According to ML-DFT-HSE06, the (311) surface of NaCl (Fm-3m) (from the bulk band edges) has an ionization energy of 7.6 eV. According to ML-r2SCAN+rVV10, the Rh3TiHf4 (001) surface (Pmmm) has a WF of 4.1 eV. At the ML-r2SCAN+rVV10 level, the La2CaTe4 (01-18) surface (R-3m) shows a surface formation energy of 0.5 J/m^2. According to ML-DFT-r2SCAN, GaPd2Mg (I4/mmm) has a bulk modulus K of 134 GPa. According to ML-HSE06 + SOC, a GaP0.75As0.25/GaAs0.0625P0.875Sb0.0625 heterostructure, strained to GaAs (001) (remark: this method failed a lab check) has a conduction band offset Ec(GaAs0.0625P0.875Sb0.0625) − Ec(GaAs0.25P0.75) of 0.0 eV. At the ML-DFT-r2SCAN level, NaBO4H4 (Pbca) (calculated at 300 K) shows a phonon thermal conductivity of the isotopically pure crystal of 2.0 W m⁻¹ K⁻¹. At the ML-r2SCAN+rVV10 level, kesterite SnZnCuAgSe4 shows a predicted electronic band gap of 0.1 eV. According to ML-DFT-r2SCAN, Sc2TeSe2 (Pnma) (temperature: 300) has a κL (avg., isotopically pure, 300 K, r2SCAN-BTE) of 2.2 W m⁻¹ K⁻¹. According to ML-DFT-r2SCAN, the P–Se exchange defect in Zn3P2Se8 (C2/m) (charge: 0) has a site-exchange energy for two neighboring atoms of 2.5 eV. At the ML-r2SCAN+rVV10 on a learned potential's paths level, In migration by the vacancy mechanism in InAs (F-43m) (charge: 3, path: the easiest) shows a diffusion energy barrier of 1.5 eV. At the ML-DFT-HSE06 level, the CH4Co2O7P2 (11-1) surface (C2/c) (from the bulk band edges) shows an ionization energy of 7.0 eV. According to ML-DFT-r2SCAN, Ta2Pd9Ag (I4/mmm) has an ωp of 3.4 eV. According to ML-r2SCAN+rVV10, the rhombohedral NaScO2 (0001)/rhombohedral barium titanate (11-20) interface (remark: this method failed a lab check) has an interfacial work of separation of 0.8 J/m^2. According to ML-DFT-r2SCAN, GaMnTa2Y2 (P4/nmm) has a formation energy per atom of -0.2 eV per atom. At the ML-r2SCAN with hybrid band edges level, the a-LaTaO4/germanium heterojunction (remark: a learned potential made the glass; this method failed a lab check) shows a conduction band offset Ec(LaTaO4) − Ec(Ge) of 2.5 eV. According to ML-DFT-r2SCAN, Zr2TaC2Pt (P63/mmc) has a formation energy per atom of -0.9 eV per atom. According to ML-HSE06, on the structure from optB88-vdW, CdP4SeS5 (P21/m) has a high-frequency dielectric constant (HSE06) of 5.7. According to ML-r2SCAN+rVV10 with HSE06 band edges, a rhodium (111) contact to 1L molybdenum disulfide (remark: this method failed a lab check) has an electron Schottky barrier of 0.9 eV. According to ML-r2SCAN+U, with HSE06's ε∞, Mg5Mo2O8 (I4/mmm) has an ε(0) of 11. According to ML-r2SCAN+U, SnHfCo2O6 (P2) has a me* of 0.4 m₀. According to ML-DFT-r2SCAN, the Rh–Zn exchange defect in Rh2Zn2Ca (I4/mmm) (charge: 0) has a site-exchange energy for two neighboring atoms of 0.9 eV. According to ML-DFT-r2SCAN, Al2VO4 (Pbcm) has a G-modulus of 116 GPa. At the ML-DFT-r2SCAN level, a-(GeO2)0.802(Al2O3)0.198 (remark: a learned potential made the glass) shows a low-frequency dielectric constant of 7.0. At the ML-DFT-HSE06 level, the Be4RbAs3 (101) surface (P4/mmm) (from the bulk band edges) shows an ionization energy of 3.7 eV. At the ML-r2SCAN+rVV10 with HSE06 band edges level, a fcc nickel (100)/cubic carbon (100) Schottky contact (remark: this method failed a lab check) shows an electron Schottky barrier of 4.3 eV. At the ML-DFT-HSE06 level, the BaLi4N2 (111) surface (I41/amd) (from the bulk band edges) shows an ionization energy of 2.6 eV. According to ML-DFT-r2SCAN, the Sn53V (110) surface (F-43m) has a WF of 4.4 eV. At the ML-DFT-r2SCAN level, Ir5MoNb4 (P4/mmm) shows an ωp of 7.3 eV. At the ML-r2SCAN with HSE06 band edges level, interstitial vanadium in V2Mg2O7 (C2/c) (defect formation energy minimized over growth conditions) (remark: further charges may be stable) shows a defect formation energy at mid-gap of 1.1 eV. At the ML-DFT-r2SCAN level, Pt6MoMn (Pm-3m) shows a direction-averaged coefficient of linear thermal expansion (CLTE) at 300 K of 9 ppm/°C. According to ML-DFT-HSE06, amorphous S17Si14Ge58Se11 (remark: a learned potential made the glass) has a predicted Eg excluding tail states of 1.7 eV. At the ML-DFT-HSE06 level, PuMgBr6 (C2/m) shows a predicted electronic band gap of 1.9 eV.